{"compound": "(100) VTbO4 surface", "space_group": "I41/amd", "method": "ML-r2SCAN+rVV10", "remark": "4f levels left out", "VBM depth below vacuum [eV]": 7.59}
{"compound": "Zn2Ga2S5", "space_group": "C2", "system": "(22-1) surface", "method": "ML-r2SCAN", "VBM depth below vacuum [eV]": 6.47}